Estimates from a network trained on simulations (not first-principles results).

single-layer SnS/Al(100) interface
functional: ML-r2SCAN+rVV10
unrelaxed work of separation: 0.5 J/m²

monolayer WSSe (S side down) on Co(0001)
functional: ML-r2SCAN+rVV10
unrelaxed work of separation: 1.1 J/m²

single-layer PtTe2/Mg(10-10) interface
functional: ML-r2SCAN+rVV10
unrelaxed work of separation: 0.8 J/m²

monolayer SnS2 on V(110)
functional: ML-r2SCAN+rVV10
unrelaxed work of separation: 8.3 J/m²

single-layer SnO/CoSi2(111) interface
functional: ML-r2SCAN+rVV10
unrelaxed work of separation: 1.2 J/m²

single-layer TiS3/Zn(10-10) interface
functional: ML-r2SCAN+rVV10
unrelaxed work of separation: 0.5 J/m²

single-layer GeS/Ga(010) interface
functional: ML-r2SCAN+rVV10
unrelaxed work of separation: 1.1 J/m²

single-layer GeS/Pb(111) interface
functional: ML-r2SCAN+rVV10
unrelaxed work of separation: 0.5 J/m²

single-layer ZrSe3/Cu(111) interface
functional: ML-r2SCAN+rVV10
unrelaxed work of separation: 1.5 J/m²

single-layer MoSSe (Se side down)/Ta2Se interface
functional: ML-r2SCAN+rVV10
unrelaxed work of separation: 0.3 J/m²

single-layer HfS2/Ni(100) interface
functional: ML-r2SCAN+rVV10
unrelaxed work of separation: 1.8 J/m²

monolayer InSe on Fe(110)
functional: ML-r2SCAN+rVV10
unrelaxed work of separation: 2.3 J/m²

single-layer Sb2Te3/Zn(10-10) interface
functional: ML-r2SCAN+rVV10
unrelaxed work of separation: 0.4 J/m²

single-layer SnO/W(110) interface
functional: ML-r2SCAN+rVV10
unrelaxed work of separation: 1.9 J/m²

single-layer MoS2/NiTe2 interface
functional: ML-r2SCAN+rVV10
unrelaxed work of separation: 0.3 J/m²

single-layer PtS2/CoSi2(110) interface
functional: ML-r2SCAN+rVV10
unrelaxed work of separation: 1.1 J/m²

single-layer SnSe/Rh(100) interface
functional: ML-r2SCAN+rVV10
unrelaxed work of separation: 3.1 J/m²

single-layer GaTe/Pd(110) interface
functional: ML-r2SCAN+rVV10
unrelaxed work of separation: 1.6 J/m²

monolayer ZrSe3 on Tl(0001)
functional: ML-r2SCAN+rVV10
unrelaxed work of separation: 0.9 J/m²

monolayer BiOCl on PtTe
functional: ML-r2SCAN+rVV10
unrelaxed work of separation: 0.2 J/m²

single-layer BiOCl/In(101) interface
functional: ML-r2SCAN+rVV10
unrelaxed work of separation: 0.3 J/m²

single-layer ZrS3/Ti2CCl2 interface
functional: ML-r2SCAN+rVV10
unrelaxed work of separation: 0.3 J/m²

single-layer HfS2/Td-WTe2 interface
functional: ML-r2SCAN+rVV10
unrelaxed work of separation: 0.3 J/m²

single-layer GaTe/VSe2 interface
functional: ML-r2SCAN+rVV10
unrelaxed work of separation: 0.3 J/m²

single-layer PtS2/HfN(100) interface
functional: ML-r2SCAN+rVV10
unrelaxed work of separation: 2.6 J/m²

single-layer ZrSe2/Ni(111) interface
functional: ML-r2SCAN+rVV10
unrelaxed work of separation: 1.3 J/m²

single-layer PtTe2/Au(100) interface
functional: ML-r2SCAN+rVV10
unrelaxed work of separation: 1.1 J/m²

single-layer WSe2/Y(10-10) interface
functional: ML-r2SCAN+rVV10
unrelaxed work of separation: 1.9 J/m²

single-layer WSSe (Se side down)/HfTe2 interface
functional: ML-r2SCAN+rVV10
unrelaxed work of separation: 0.3 J/m²

single-layer PtTe2/Co(10-10) interface
functional: ML-r2SCAN+rVV10
unrelaxed work of separation: 1.6 J/m²

single-layer ZrS3/TaC(100) interface
functional: ML-r2SCAN+rVV10
unrelaxed work of separation: 0.8 J/m²

monolayer WSSe (S side down) on Pd(100)
functional: ML-r2SCAN+rVV10
unrelaxed work of separation: 1.5 J/m²